Rough figures, taken from calculations and perturbed at random

{"formula": "wurtzite AlN", "case": "V_N-Ca_Al complex", "xc": "approximate DFT-HSE06", "E_bind for Ca_Al^{1-} + V_N^{0} ⇌ (Ca_Al–V_N)^{1-} (energy released on pairing) [eV]": 0.86}
{"formula": "low quartz (SiO2)", "case": "Zr_Si-C_Si complex", "xc": "approximate DFT-HSE06", "remark": "C_Si–Zr_Si(-2) has rearranged away from the named sites; the host may rearrange around C_Si–Zr_Si(-2); some electrons of C_Si(-2) may be the host's own; the host may rearrange around C_Si(-2)", "E_bind for C_Si^{2-} + Zr_Si^{0} ⇌ (C_Si–Zr_Si)^{2-} (energy released on pairing) [eV]": 2.59}
{"formula": "HfO2", "sg": "Pca2_1, orthorhombic", "case": "F_O-C_O complex", "xc": "approximate DFT-HSE06", "E_bind for neutral pair from neutral constituents (energy released on pairing) [eV]": 2.74}
{"formula": "wurtzite GaN", "sg": "P6_3mc, hexagonal", "case": "Sc_Ga-Cd_Ga complex", "xc": "approximate DFT-HSE06", "E_bind for EF at the CBM (energy released on pairing) [eV]": -0.13}